an ML model of a dielectric-dependent hybrid + spin-orbit coupling predicts that β-AlGa0.75In0.25O3/β-Al1.5In0.25Ga0.25O3, strained to β-Al0.5In0.25Ga1.25O3 (010) (remark: this method failed a lab check) has an Ec(second layer) - Ec(first layer) of 0.35 eV.
an ML model of a dielectric-dependent hybrid + spin-orbit coupling predicts that Pb0.5Ba0.5SnO3/BaSn0.75Hf0.25O3, strained to KTa0.25Nb0.75O3 (001) (remark: this method failed a lab check) has an Ec(second layer) - Ec(first layer) of 1.22 eV.
an ML model of a dielectric-dependent hybrid + spin-orbit coupling gives β-Ga1.5Al0.5O3/β-AlGa0.5In0.5O3, strained to β-Ga2O3 (010) (remark: this method failed a lab check) an Ec(second layer) - Ec(first layer) of -0.44 eV.
an ML model of a dielectric-dependent hybrid + spin-orbit coupling predicts that β-Ga1.75In0.25O3/β-Al1.25In0.25Ga0.5O3, strained to β-Al0.25Ga1.75O3 (010) (remark: this method failed a lab check) has an Ec(second layer) - Ec(first layer) of 1.00 eV.
an ML model of a dielectric-dependent hybrid + spin-orbit coupling predicts that KTaO3/PbTi0.5Sn0.5O3, strained to LaAl0.75Lu0.25O3 (001) (remark: this method failed a lab check) has an Ec(second layer) - Ec(first layer) of 0.38 eV.
an ML model of a dielectric-dependent hybrid + spin-orbit coupling predicts that β-Al0.25In0.25Ga1.5O3/β-Al1.5In0.25Ga0.25O3, strained to β-AlGaO3 (010) (remark: this method failed a lab check) has an Ec(second layer) - Ec(first layer) of 1.03 eV.
an ML model of a dielectric-dependent hybrid + spin-orbit coupling predicts that Ca0.5Ba0.5TiO3/LaScO3, strained to Ba0.5Ca0.5TiO3 (001) (remark: this method failed a lab check) has an Ec(second layer) - Ec(first layer) of 2.73 eV.
an ML model of a dielectric-dependent hybrid + spin-orbit coupling predicts that β-Al0.75In0.5Ga0.75O3/β-Al0.25Ga1.75O3 on β-In0.25Ga1.75O3(001) (remark: this method failed a lab check) has an Ec(second layer) - Ec(first layer) of 0.02 eV.
an ML model of a dielectric-dependent hybrid + spin-orbit coupling gives Ba0.5Ca0.5Zr0.5Hf0.5O3/KTaO3, strained to Ba0.5Pb0.5Hf0.75Ge0.25O3 (001) (remark: this method failed a lab check) an Ec(second layer) - Ec(first layer) of -1.79 eV.
an ML model of a dielectric-dependent hybrid + spin-orbit coupling predicts that β-Ga1.5Al0.5O3/β-AlY0.5Sc0.5O3, strained to β-AlGaO3 (001) (remark: this method failed a lab check) has an Ec(second layer) - Ec(first layer) of 1.43 eV.
an ML model of a dielectric-dependent hybrid + spin-orbit coupling predicts that β-Al1.25Ga0.75O3/β-Al0.25In0.25Ga1.5O3 on β-Ga2O3(−201) (remark: this method failed a lab check) has an Ec(second layer) - Ec(first layer) of -0.92 eV.
an ML model of a dielectric-dependent hybrid + spin-orbit coupling gives BaTi0.25Zr0.75O3/PbGe0.75Zr0.25O3, strained to KTaO3 (001) (remark: this method failed a lab check) an Ec(second layer) - Ec(first layer) of -0.40 eV.
an ML model of a dielectric-dependent hybrid + spin-orbit coupling gives β-Al0.25Ga1.75O3/β-Al1.25In0.25Ga0.5O3 on β-Al0.5In0.5GaO3(001) (remark: this method failed a lab check) an Ec(second layer) - Ec(first layer) of 0.48 eV.
an ML model of a dielectric-dependent hybrid + spin-orbit coupling gives β-Al1.5In0.25Ga0.25O3/β-Ga1.25Al0.75O3, strained to β-Al1.25In0.25Ga0.5O3 (010) (remark: this method failed a lab check) an Ec(second layer) - Ec(first layer) of -0.16 eV.
an ML model of a dielectric-dependent hybrid + spin-orbit coupling predicts that β-Al1.5In0.5O3/β-Al0.25In0.25Ga1.5O3 on β-Ga2O3(010) (remark: this method failed a lab check) has an Ec(second layer) - Ec(first layer) of -0.82 eV.
an ML model of a dielectric-dependent hybrid + spin-orbit coupling predicts that PbSn0.5Hf0.5O3/KTaO3, strained to LaAl0.75In0.25O3 (001) (remark: this method failed a lab check) has an Ec(second layer) - Ec(first layer) of -0.36 eV.